Machine-learning estimates, not calculations

formula & symmetry & system & method & result \\
\hline
HfO$_2$ & Pca2$_1$ & native hafnium interstitial neighboring substitutional niobium on the hafnium site & estimated HSE06 & binding energy (positive if they attract) (Nb_Hf(-2) + Hf_i(-2) → Nb_Hf–Hf_i(-4)) 1.36 eV \\
4H-SiC & - & vacant silicon site neighboring substitutional lutetium on the silicon site & ML-HSE06 & binding energy (positive if they attract) (Lu_Si(-1) + v_Si(-3) → Lu_Si–v_Si(-4)) -0.45 eV \\